Estimates for ideal, clean interfaces

Task: estimate the ML-r2SCAN+rVV10 result for Pm-3m YZn(110) on top of Pbcn rhodium(III) sulfide (100) (remark: this method failed a lab check: work of separation).
Answer: ideal work of separation (W_sep) 2.9 J m⁻²

Task: estimate the ML-r2SCAN+rVV10 result for R-3m copper aluminum oxide (01-12) on top of Immm K₂PtS₂(011).
Answer: ideal work of separation (W_sep) 0.7 J m⁻²

Q: What does ML-r2SCAN+rVV10 give for R32 Ni3S2(10-11) on Pnnm In4Se3(100) (remark: this method failed a lab check: work of separation)?
A: The ideal work of separation (W_sep) is 1 J m⁻².

Task: estimate the ML-r2SCAN+rVV10 result for Pm-3m MgAg(111) on top of Fd-3m LuIr₂(111).
Answer: ideal work of separation (W_sep) 2.9 J m⁻²

Task: estimate the ML-r2SCAN+rVV10 result for Fm-3m neodymium monotelluride (100) on top of F-43m indium phosphide (110) (remark: this method failed a lab check: work of separation).
Answer: ideal work of separation (W_sep) 0.9 J m⁻²

Q: What does ML-r2SCAN+rVV10 give for R-3 ZnPtF6(01-12) on P42/mnm MgTa2O6(101)?
A: The ideal work of separation (W_sep) is 0.7 J m⁻².

Q: What does ML-r2SCAN+rVV10 give for P2₁3 ruthenium monosilicide (100) on top of Fm-3m lithium iodide (100)?
A: The ideal work of separation (W_sep) is 0.7 J m⁻².

Task: estimate the ML-r2SCAN+rVV10 result for Fm-3m titanium carbide (100) on top of Pnma calcium hydride (100) (remark: this method failed a lab check: work of separation).
Answer: ideal work of separation (W_sep) 1.6 J m⁻²

Task: estimate the ML-r2SCAN+rVV10 result for P-3m1 AgScSe₂(10-12) on top of Pmc2₁ ScAlN₂(010) [wurtzite (10-10)].
Answer: ideal work of separation (W_sep) 1.3 J m⁻²

Task: estimate the ML-r2SCAN+rVV10 result for a magnesium(0001) coating on osmium dioxide (110) (rutile type) (remark: this method has passed no lab check, and failed one on pairs that react).
Answer: separation work 2.8 J m⁻²

Q: What does ML-r2SCAN+rVV10 give for P6₃/mmc V₂GaC(0001) on top of P-42₁c tetrapalladium sulfide (001)?
A: The ideal work of separation (W_sep) is 5 J m⁻².

Task: estimate the ML-r2SCAN+rVV10 result for P6₃/mcm Zr₅Ge₃(0001) on top of F-43m gallium phosphide (111)A (remark: this method failed a lab check: work of separation).
Answer: ideal work of separation (W_sep) 2.8 J m⁻²

Task: estimate the ML-r2SCAN+rVV10 result for P6₃/mmc AuSn(0001) on top of Pnma germanium monosulfide (001) (remark: this method failed a lab check: work of separation).
Answer: ideal work of separation (W_sep) 0.8 J m⁻²

Task: estimate the ML-r2SCAN+rVV10 result for P6₃/mmc tungsten diboride (0001) on top of P-3m1 hafnium ditelluride (0001).
Answer: ideal work of separation (W_sep) 1.4 J m⁻²

Q: What does ML-r2SCAN+rVV10 give for P4₂/n silver orthosilicate (101) on top of Fm-3m lithium selenide (111)?
A: The ideal work of separation (W_sep) is 1.4 J m⁻².

Q: What does ML-r2SCAN+rVV10 give for Pm-3m SrHg(110) on P-421c Pd4S(100)?
A: The ideal work of separation (W_sep) is 2.7 J m⁻².

Task: estimate the ML-r2SCAN+rVV10 result for I4/mmm Y₂BiO₂(001) on top of P6₃/mmc terbium(10-10).
Answer: ideal work of separation (W_sep) 2.6 J m⁻²

Task: estimate the ML-r2SCAN+rVV10 result for Fm-3m Ir2P(100) on Cmcm TiSi2(001).
Answer: ideal work of separation (W_sep) 5.2 J m⁻²

Task: estimate the ML-r2SCAN+rVV10 result for P6/mmm ThNi₂(10-10) on top of P2₁/c strontium metaniobate (011) (remark: this method failed a lab check: work of separation).
Answer: ideal work of separation (W_sep) 1.6 J m⁻²

Task: estimate the ML-r2SCAN+rVV10 result for I4/m CsAgO(101) on I41/amd TiO2(101).
Answer: ideal work of separation (W_sep) 0.5 J m⁻²

Q: What does ML-r2SCAN+rVV10 give for P6₃/mmc Ta₄AlC₃(0001) on top of Pm-3m TbHg(100)?
A: The ideal work of separation (W_sep) is 3.4 J m⁻².

Q: What does ML-r2SCAN+rVV10 give for Fm-3m ZrB12(100) on P-421c Pd4Se(001)?
A: The ideal work of separation (W_sep) is 4 J m⁻².

Q: What does ML-r2SCAN+rVV10 give for P6₃/mcm Ta₅N₆(0001) on top of P4/mmm CoPt(001)?
A: The ideal work of separation (W_sep) is 2.9 J m⁻².

Task: estimate the ML-r2SCAN+rVV10 result for Pnma platinum monogermanide (001) on top of Fd-3m LuRh₂(100).
Answer: ideal work of separation (W_sep) 3.2 J m⁻²

Task: estimate the ML-r2SCAN+rVV10 result for I41/amd WB(001) on Fm-3m LiCl(100) (remark: this method failed a lab check: work of separation).
Answer: ideal work of separation (W_sep) 0.3 J m⁻²

Q: What does ML-r2SCAN+rVV10 give for Fm-3m rubidium hydride (110) on top of Pnnm calcium chloride (110)?
A: The ideal work of separation (W_sep) is 0.6 J m⁻².

Q: What does ML-r2SCAN+rVV10 give for Pm-3n Nb₃Te(111) on top of Im-3m potassium(111)?
A: The ideal work of separation (W_sep) is 0.8 J m⁻².

Q: What does ML-r2SCAN+rVV10 give for P6₃/mmc Pt₂Si₃(0001) on top of Pnma germanium selenide (100) (remark: this method failed a lab check: work of separation)?
A: The ideal work of separation (W_sep) is 1.1 J m⁻².

Task: estimate the ML-r2SCAN+rVV10 result for Fm-3m nickel(111) on top of Pm-3m TmIn₃(100).
Answer: ideal work of separation (W_sep) 3 J m⁻²

Task: estimate the ML-r2SCAN+rVV10 result for Fm-3m sodium sulfide (111) on top of R-3c alumina(0001).
Answer: ideal work of separation (W_sep) 2 J m⁻²

Q: What does ML-r2SCAN+rVV10 give for Pm-3m PrHg(111) on R-3m B6O(0001) (remark: this method failed a lab check: work of separation)?
A: The ideal work of separation (W_sep) is 3.3 J m⁻².

Q: What does ML-r2SCAN+rVV10 give for Im-3m sodium(110) on top of R-3m antimony(0001)?
A: The ideal work of separation (W_sep) is 0.7 J m⁻².